compound	symmetry	system	functional	remark	result
AlAg2Sn5Pb10	Cmmm	(001) surface	ML-r2SCAN	-	work function 4.01 eV
Mn2PbN	P63/mmc	(0001) surface	ML-r2SCAN+rVV10	-	work function 4.48 eV
C9H10ClNO	P-1	-	ML-r2SCAN+rVV10	-	estimated band gap 3.17 eV
GaP (110) (F-43m) on top of SiSe2 (010) (Ibam)	-	-	ML-r2SCAN+rVV10 with HSE06 band edges	-	valence band offset Ev(GaP) − Ev(SiSe2) 0.72 eV
YAlSe3	P21/c	at 300 K	ML-r2SCAN	-	lattice thermal conductivity without isotope scattering 0.92 W/(m K)
LuGa3O6	Pna21	(100) surface	ML-r2SCAN	-	VBM depth below vacuum 6.47 eV
molybdenum tetraphosphide	C2/m	P–Mo exchange defect, charge: 0	ML-r2SCAN	-	swap energy ΔE_swap for two nearby atoms 3.76 eV
AgInS2 (110) (I-42d) on top of ZnIn2Se4 (001) (I-4), fit 2	-	-	ML-r2SCAN+rVV10 with HSE06 band edges	-	valence band offset Ev(AgInS2) − Ev(ZnIn2Se4) 0.00 eV
Sc2MgRh	P4/mmm	(105)-oriented surface	ML-PBEsol	-	surface energy σ 1.28 J/m2
Sb3BSe6	P-1	-	ML-r2SCAN+rVV10	-	estimated band gap 1.23 eV
amorphous 60Al2O3–32SiO2–8TiO2 (mol%)	-	-	ML-HSE06	a learned potential made the glass	estimated band gap Eg including band-tail states 4.62 eV
β-(AlxGa1−x)2O3 (x = 0.25)–β-(AlxIn1−x)2O3 (x = 0.75) heterointerface grown on β-Al0.25In0.25Ga1.5O3(010)	-	-	an ML model of a dielectric-dependent hybrid+SOC	this method failed a lab check	valence band offset Ev(β-Al0.5Ga1.5O3) − Ev(β-Al1.5In0.5O3) 0.34 eV
a-Si0.57Al0.25Ta0.18O1.13N0.557	-	-	ML-r2SCAN	a learned potential made the glass	estimated band gap Eg including band-tail states 2.65 eV
CaHg3Ti4O12	Im-3	-	ML-DD-r2SCANH with spin-orbit coupling	-	estimated band gap 3.16 eV
CsRbNbF6	P-31c	-	ML-r2SCAN	-	estimated band gap 0.84 eV
Fm-3m ScSb(100) on R-3m KPrO2(10-14)	-	-	ML-r2SCAN+rVV10 with HSE06 band edges	this method failed a lab check; 4f levels left out	Ec − EF at the interface 1.79 eV
amorphous 61.4TiO2–13.6P2O5–25BaO (mol%)	-	-	ML-r2SCAN+rVV10	a learned potential made the glass	formation energy per atom (E_form) -3.17 eV atom⁻¹
amorphous Zr0.9Mg0.1O1.9/4H-SiC insulator-semiconductor interface	-	-	ML-r2SCAN with hybrid band edges	a learned potential made the glass; this method failed a lab check	electron injection barrier 0.36 eV
hafnium	Im-3m	isolated S solute atom	ML-r2SCAN	-	enthalpy of dissolution of the solute from its elemental form -0.65 eV
Ra2MgPuO6	Fm-3m	at 300 K	ML-r2SCAN+U	-	lattice thermal conductivity without isotope scattering 5.4 W/(m K)
SrBiMnCrO6	R3	-	ML-r2SCAN+U	without LO-TO splitting	highest phonon wavenumber at q = 0 (without LO–TO splitting) 696 1/cm
NiInGa	F-43m	(331)-oriented surface	ML-r2SCAN	-	surface energy σ 1.09 J/m2
ZrTiTe2Se8	P2_1/m	at 300 K	ML-r2SCAN+rVV10	-	lattice thermal conductivity without isotope scattering 1.63 W/(m K)
Tb5Pd2Bi	I4/mcm	(101)-oriented surface	ML-r2SCAN	-	work function 3.07 eV